Surrogate-model predictions

β-Ga2O3, V_O vacancy next to a Na atom at an interstitial site by ML-predicted HSE06 (remark: shallow levels aren't counted) -> +3/+1 thermodynamic level (from VBM) 2.4 eV
hexagonal GaN, Mn on the Ga site paired with a Mo atom occupying a Ga site by surrogate HSE06 (remark: shallow levels aren't counted) -> +2/+1 ionization level above the VBM 1.34 eV
monoclinic HfO2, Lu on Hf's site next to interstitial N by surrogate HSE06 (remark: shallow levels aren't counted) -> ε(-1/-2) above the valence band maximum 2.87 eV
IGZO [P2/m], vanadium interstitial complexed with a calcium dopant on an indium site, ordered alloy phase by ML-HSE06 (remark: shallow levels aren't counted) -> (0/+) charge transition level above the VBM 2.85 eV
β-Si3N4, Hf on Si's site next to Sc on Si's site by ML-estimated HSE06 (remark: shallow levels aren't counted) -> -1/-2 level relative to the VBM 5.06 eV
Si2N2O [Cmc21], Al_Si-Fe_i pair by ML-predicted HSE06 (remark: shallow levels aren't counted) -> thermodynamic +1/0 level above the valence band 1.43 eV
diamond cubic Si, Ag on Si's site next to interstitial Si by surrogate HSE06 (remark: shallow levels aren't counted) -> transition level above valence band (0/-1) 1.04 eV
α-Al2O3, P on O's site next to interstitial Li by ML-HSE06 (remark: shallow levels aren't counted) -> +4/+3 thermodynamic level (from VBM) 1.54 eV
monoclinic ZrO2 [P21/c], La in place of one Zr atom paired with interstitial Co by ML-estimated HSE06 (remark: shallow levels aren't counted) -> transition level above valence band (+1/0) 2.85 eV
rutile GeO2 [P42/mnm], complex of Ga substituting for Ge and a single Sn atom replacing Ge at nearest-neighbour separation by ML-estimated HSE06 (remark: shallow levels aren't counted) -> ε(0/-1) − E_V 0.28 eV
rock-salt MgO, first-neighbour pair formed by the Ti-on-Mg substitution and the C_i defect by ML-predicted HSE06 (remark: shallow levels aren't counted) -> location of ε(+2/+1) above the valence band edge 2.92 eV
wurtzite BeO, complex of Se replacing an O atom and a Ta_Be substitution by ML-HSE06 (remark: shallow levels aren't counted) -> transition level above valence band (-1/-2) 8.59 eV
zinc-blende GaAs, Cr_i-N_i complex by ML-HSE06 (remark: shallow levels aren't counted) -> (+1/0) level measured from the valence band maximum 0.72 eV
BN [F-43m], complex of Hf on the B site and an extra, interstitial K atom by ML-predicted HSE06 (remark: shallow levels aren't counted) -> +1/0 charge-state transition energy above the VBM 4.3 eV
fluorite CaF2, P on Ca's site next to interstitial Na by surrogate HSE06 (remark: shallow levels aren't counted) -> transition level above valence band (0/-2) 7.29 eV
HfZrO4 [Pc], Re on Zr's site next to Sc on Zr's site, an ordered alloy by surrogate HSE06 (remark: shallow levels aren't counted) -> -4/-5 level relative to the VBM 5.57 eV
zinc-blende InP [F-43m], interstitial In as a nearest neighbour of the Ni_i defect by ML-predicted HSE06 (remark: shallow levels aren't counted) -> E(+3/+1) − E_VBM 0.54 eV
4H-SiC, nearest-neighbor pair of Ti on the C site and Ga on the Si site by surrogate HSE06 (remark: shallow levels aren't counted) -> ε(0/-1) above the valence band maximum 1.8 eV
bixbyite In2O3, Sc in place of one In atom beside substitutional As on the In sublattice by ML-estimated HSE06 (remark: shallow levels aren't counted) -> +2/0 thermodynamic level (from VBM) 2.31 eV
zinc-blende GaP, F replacing a P atom next to a Si atom occupying a Ga site by estimated HSE06 (remark: shallow levels aren't counted) -> location of ε(-1/-3) above the valence band edge 2.17 eV
2H-WSe2, Mo_W-Si_W complex by ML-estimated HSE06 (remark: shallow levels aren't counted) -> transition level above valence band (0/-1) 0.42 eV
zircon, ZrSiO4, extra H atom between lattice sites and substitutional C on the Si site side by side by ML-predicted HSE06 (remark: shallow levels aren't counted) -> E(+1/-1) − E_VBM 4.56 eV
diamond-cubic Ge [Fd-3m], Cr_i-Li_i complex by ML-predicted HSE06 (remark: shallow levels aren't counted) -> +2/+1 ionization level above the VBM 0.33 eV
zinc-blende SiGe, Fe_Ge-In_Si complex, an ordered alloy by estimated HSE06 (remark: shallow levels aren't counted) -> ε(0/-1) − E_V 0.59 eV